According to ML-r²SCAN, the (110) surface of LiCaSrInSe4 in Imma has an E_vac − E_VBM of 5.3 eV.

At the ML-r²SCAN level, yttrium dissolved at low concentration in tin (Sn) in I41/amd shows an enthalpy of solution from the pure element of -1.2 eV.